Surrogate-model predictions

When P4/mmm TiAl(001) on Fm-3m SnF3(100) is calculated with ML-predicted r2SCAN+rVV10 (remark: this method failed a lab check: work of separation), the work of separation is 3.26 J/m2.